Surrogate-model predictions

[surrogate HSE06] anatase TiO2, nearest-neighbor pair of interstitial C and an Y atom occupying a Ti site (remark: shallow levels aren't counted): transition level for 0/-1 relative to the VBM = 3.51 eV
[ML-estimated HSE06] wurtzite GaN, nearest-neighbour configuration of O at an interstitial site and K substituting for Ga: fixed-charge binding energy (q = 0) = 1.35 eV
[ML-estimated HSE06] wurtzite AlN, substitutional In on the Al sublattice paired with P at an Al site: binding energy at E_F = the valence band's top = 0.08 eV
[estimated HSE06] bixbyite In2O3 (space group Ia-3), complex of the Sb_In substitutional defect and Cd on the In sublattice at nearest-neighbour separation (remark: shallow levels aren't counted): thermodynamic charge transition level (+2/+1) from the valence band = 0.15 eV